SF(100) surface (C2/c) | ML-r2SCAN+rVV10 | valence band maximum below the vacuum level: 7.11 eV